{"formula": "PtS(112) covered by SrO(100)", "xc": "ML-r²SCAN+rVV10 with HSE06 band edges", "valence offset (film less substrate) [eV]": -1.47}
{"formula": "MgGd2O4", "sg": "#62", "xc": "ML-r²SCAN+rVV10", "shear modulus [GPa]": 49}
{"formula": "As8Mg27S19Se46 glass", "xc": "ML-r2SCAN", "remark": "a learned potential made the glass", "static dielectric constant": 10.7}
{"formula": "Ga3Ni5Ba", "sg": "#65", "xc": "ML-r2SCAN", "energy of formation [eV/atom]": -0.31}